# Values estimated by a neural network for real and hypothetical materials (not first-principles results)

face-centered cubic metallic silver, dilute-limit Pd incorporation
functional: ML-r2SCAN
heat of solution from its element: -0.22 eV

In0.25Ga0.75As/Ge on GaAs(001)
functional: ML-HSE06 + SOC
remark: this method failed a lab check
hole barrier from the first layer into the second: -0.44 eV

orthorhombic AgCuS(110)/cubic CsF(110) interface
functional: ML-r2SCAN+rVV10 with HSE06 band edges
valence offset (film less substrate): 3.66 eV

cubic ScPt(110) with an orthorhombic BaTiO₃(010) overlayer
functional: ML-r2SCAN+rVV10
remark: this method failed a lab check
work of separation: 2.03 J/m²

Al₅Si₂Ir₃O₁₆ in No. 1
functional: ML-HSE06
predicted band gap: 3.77 eV

Sr₃NbSb₃O (001) surface in No. 62
functional: ML-r2SCAN+rVV10
ionization potential: 4.02 eV

ZrGe/AlGaN₂(101̄0)
functional: ML-r2SCAN with HSE06 band edges
remark: this method failed a lab check
electron barrier: 1.60 eV

ordered CdSe₀.₇₅S₀.₂₅ in No. 215, Dy-for-Cd substitution (DyCd)
functional: ML-r2SCAN with HSE06 band edges
remark: further charges may be stable; 4f levels left out
transition level above valence band (+1/0): 1.63 eV

NiInS2 in I-42d
functional: ML-r2SCAN
energy of formation: -0.54 eV per atom

hexagonal La(0001)/cubic Dy₂O₃(110) stack
functional: ML-r2SCAN+rVV10 with HSE06 band edges
remark: this method failed a lab check; 4f levels left out
electron barrier: 0.94 eV

cubic SrS(100)/orthorhombic Te₂SO₇(010) interface
functional: ML-r2SCAN+rVV10 with HSE06 band edges
valence offset (film less substrate): 3.99 eV

Re₃BiPbS₂Br₁₀ in No. 1, at a temperature of 300 K
functional: ML-r2SCAN
isotopically pure lattice thermal conductivity: 0.295 W/(m K)

Ba₂Ce₂O₅ in No. 55, Ce vacancy (V_Ce) diffusion, ion charge: 3, path: the easiest
functional: ML-HSE06 on a learned potential's paths
migration barrier: 1.99 eV

TiNb2WSe2 in C2/m
functional: ML-r2SCAN
predicted band gap: 0.00 eV

amorphous Al55Si22Hf15Ti8 oxide
functional: ML-r2SCAN with HSE06's shift
remark: a learned potential made the glass; this method failed a lab check
predicted Tauc gap: 4.46 eV

ScTiTmWC4 in R3m
functional: ML-PBEsol
bulk modulus: 223 GPa